Surrogate-model predictions

Crystal, System, Functional, Binding energy of the complex formed via Si_La(+1) + Si_O(+4) → Si_La–Si_O(+5) [eV]
hexagonal La2O3, Si at a La site next to Si substituting for O, estimated HSE06, 1.77